Formula, Space group, System, Method, c-axis lattice thermal conductivity [W m⁻¹ K⁻¹]
FeMn₂O₆, P-31m, 300 K, ML-r2SCAN+U, 12.8
Mg13Se7S6, R-3, at 300 K, ML-r2SCAN, 2.97
Zr₂Au₂GaBi, I-42d, 300 K, ML-r2SCAN, 6.7
BaHo₂O₄, P2₁/c, 300 K, ML-r2SCAN, 2.43
CuVO₄, Imma, 300 K, ML-r2SCAN+rVV10, 1.51
Hf2ZrAg12Te12, I-42m, at 300 K, ML-r2SCAN+rVV10, 0.56
WSeS, P321, 300 K, ML-r2SCAN+rVV10, 1.87
RbLu(SO₄)₂, Pnna, 300 K, ML-r2SCAN, 1.24
KNdCuO₃, C2/m, 300 K, ML-r2SCAN, 2.73
Cd₃Zn₂OSe₄, Imm2, 300 K, ML-r2SCAN+rVV10, 2.52
Fr₂Al₂Sb₂O₇, P-3m1, 300 K, ML-r2SCAN, 1.37
BaCeAgSe₃, Cmcm, 300 K, ML-r2SCAN+rVV10, 1.28